Estimates from a network trained on simulations for materials that may not exist

ML-RPBE gives the Na$_3$CuAs$_3$(010) surface [C2/m] a γ$_{surf}$ of 0.26 J m⁻².
ML-r2SCAN meta-GGA gives the Bi$_3$Co$_5$O$_{12}$(20-1) surface [P-1] a γ$_{surf}$ of 0.80 J m⁻².